pretty sure the ML-estimated work function Φ of AlAu3O6 is 6.19 eV
Short answer: ML-estimated band-gap energy of Cd2As3Cl is 1.46 electron volts.
One useful number: the lutetium iron sulfide LuFeS3 has an ML-estimated Debye temperature of 271 K.
I41/a RbTmF4 features an ML-estimated c-axis lattice constant of 9.1 Å.